Estimated by a model fitted to DFT

Formula, Functional, Remark, Ideal work of separation [J/m^2]
1T-PdTe2(0001) on top of orthorhombic Ag3Sn(100), ML-predicted r2SCAN+rVV10, -, 1.01
fcc Cu(110) on top of InSe(0001) (P63/mmc), ML-predicted r2SCAN+rVV10, this method failed a lab check: work of separation, 0.92
rhombohedral KYS2(10-14) on top of orthorhombic SiSe2(010), ML-predicted r2SCAN+rVV10, -, 0.31
P-62m TaN(11-20) on P4/nmm BaHCl(101), ML-predicted r2SCAN+rVV10, this method failed a lab check: work of separation, 0.58
C15 ScNi2(100) on top of rhombohedral HgIn(11-20), ML-predicted r2SCAN+rVV10, -, 2.59
orthorhombic Pd3Te2(021) on top of cubic V3Ge(111), ML-predicted r2SCAN+rVV10, -, 3.6
orthorhombic MoO3(100) on top of orthorhombic BaB2Se6(001), ML-predicted r2SCAN+rVV10, -, 0.31
corundum-type In2O3(0001) covered by Cu(001), ML-predicted r2SCAN+rVV10, this method failed a lab check: a work of adhesion's change between two substrates, 1.42
CaMoO4(112) covered by CuZn(110), ML-predicted r2SCAN+rVV10, this method failed a lab check: a work of adhesion's change between two substrates, 0.52
spinel MgIn2S4(100) on top of Ruddlesden-Popper Ca3Ti2O7(100), ML-predicted r2SCAN+rVV10, -, 0.61
P42/mnm IrO2(110) on Fd-3m Ti2C(100), ML-predicted r2SCAN+rVV10, -, 7.05
L12 Ni3Si(111) on top of bcc Na(100), ML-predicted r2SCAN+rVV10, -, 1.41
TiSi-terminated Ti5Si3(10−11) covered by Pb(001), ML-predicted r2SCAN+rVV10, "this method has passed no lab check, and failed one on pairs that react", 1.69
anti-ThCr2Si2-type La2BiO2(103) on top of tetragonal TiSb2(101), ML-predicted r2SCAN+rVV10, -, 1.13
orthorhombic HfSi(001) on top of hexagonal PrBr3(10-11), ML-predicted r2SCAN+rVV10, this method failed a lab check: work of separation, 0.68
D03 LaMg3(100) on top of rhombohedral HgIn(11-20), ML-predicted r2SCAN+rVV10, -, 1.92
hexagonal BaAg5(11-21) on top of cubic Cs2SnCl6(100), ML-predicted r2SCAN+rVV10, this method failed a lab check: work of separation, 0.61
P63/mcm Zr5Si3(0001) on P6/mmm NbAu2(11-20), ML-predicted r2SCAN+rVV10, -, 3.56
fcc Pt(100) on top of tetragonal TaO2(100), ML-predicted r2SCAN+rVV10, -, 2.46
hexagonal HfB2(0001) on top of 4H SiC(0001)A, ML-predicted r2SCAN+rVV10, this method failed a lab check: work of separation, 5.42
cubic CoSi2(110) on top of orthorhombic Nb3B4(001), ML-predicted r2SCAN+rVV10, -, 4.14
Ta2O5(111) covered by Al(111), ML-predicted r2SCAN+rVV10, this method failed a lab check: a work of adhesion's change between two substrates, 1.03
orthorhombic TiGe2(001) on top of hexagonal Ru(10-11), ML-predicted r2SCAN+rVV10, -, 4.84
cubic HfO2(110) on top of cubic GaSb(110), ML-predicted r2SCAN+rVV10, -, 0.96